compound & functional & remark & valence band offset E$_{v}$(In$_{0.5}$Ga$_{0.5}$P) − E$_{v}$(In$_{0.125}$Al$_{0.625}$Ga$_{0.25}$As$_{0.375}$Sb$_{0.625}$) [eV] \\
\hline
In$_{0.5}$Ga$_{0.5}$P/In$_{0.125}$Al$_{0.625}$Ga$_{0.25}$As$_{0.375}$Sb$_{0.625}$ heterojunction, strained to GaAs (001) & ML-HSE06 + SOC & this method failed a lab check & -1.05 \\